Machine-learning estimates for real and hypothetical materials (not calculations)

Within ML-r²SCAN, CaLaPt4Mn2 (P-6m2) is found to have an Im ε_inter at ħω = 5 eV of 6.6.
Within ML-r²SCAN, Am2Sc2Ge2O (I4/mmm) is found to have an Im ε_inter at ħω = 5 eV of 8.0.
Within ML-r²SCAN, MgIrAuZn (F-43m) is found to have an Im ε_inter at ħω = 5 eV of 6.0.
Within ML-r²SCAN, Zn4PdPt15 (P4/mmm) is found to have an Im ε_inter at ħω = 5 eV of 5.1.
LaHf2Ca2 (I4/mmm) was studied in ML-r²SCAN, where its Im ε_inter at ħω = 5 eV equals 4.1.
Within ML-r²SCAN, Sr3Hg2Sn9 (Immm) is found to have an Im ε_inter at ħω = 5 eV of 4.1.
Within ML-r²SCAN, YZn4Ag14SnIr2 (P2/m) is found to have an Im ε_inter at ħω = 5 eV of 5.0.
HfMg2Pd2RuRh (P4mm) was studied in ML-r²SCAN, where its Im ε_inter at ħω = 5 eV equals 8.3.